Estimates, from a fitted model

For each compound: ML-estimated Debye temperature [K]; ML-estimated Young's modulus [gigapascals]; ML-estimated shear modulus G [GPa]; ML-estimated formation energy [eV/atom]
KZr6As2 = 289, 124, 48.1, -0.73
Ca2Li2C3O9 = 498, 79, 31.6, -2.34
LaNi5.4Pt3.6Si4 (space group I4/mcm) = 312, 180, 66, -0.68
Cu4AgBa = 227, 64, 23.3, -0.08
SnCaSb2 = 202, 45.9, 17.7, -0.52
P4Ru6Yb = 377, 257, 98, -0.76
SBr4 (sulfur tetrabromide) = 116, 12.5, 4.77, -0.13
B4Cu4Ho3 (space group Immm, No. 71) = 370, 166, 65, -0.40
BrIrSi = 277, 141, 54, -0.70
Co2SnDy = 318, 145, 57, -0.46
GeSe3 = 170, 25.9, 10.4, -0.23
YbGaRh4 = 280, 175, 63, -0.52
ZnCu13 (space group Fm-3c, No. 226) = 348, 139, 52, -0.02
NiYPO = 373, 154, 59, -2.13
Re3Sn7 = 261, 137, 52, 0.04
Cl7Ta3 = 194, 47.0, 18.0, -1.40
Sr15V3As29 = 238, 67, 27.0, -0.88
GdGe2Mo2C = 348, 207, 82, -0.45
Li2Sn = 297, 52, 21.6, -0.39
SnIn5Er (space group P4/mmm, No. 123) = 162, 44.5, 16.2, -0.29
Na4Ti5Se12 = 204, 41.9, 16.4, -1.26
Mg2.88Y0.12Sb1.5Bi0.5 = 208, 40.5, 15.6, -0.49
LuGeB = 374, 195, 81, -0.70
InPtSc (space group P-62m, No. 189) = 237, 108, 39.9, -0.97
Cr2KS2 = 276, 52, 20.7, -0.93
Ni3Cs4Cl10 = 170, 22.6, 8.5, -1.66
In0.05Sn0.12Cu0.55Ge0.28 = 291, 111, 39.9, -0.04
Co1.07Fe0.93CrGa = 419, 197, 74, -0.13
As6Pd6SrYb5 = 216, 96, 35.5, -1.12
YbCu2B2 = 342, 153, 57, -0.30
Pt3Al2La = 312, 181, 68, -1.08
Mo3Al9Mn = 494, 215, 86, -0.30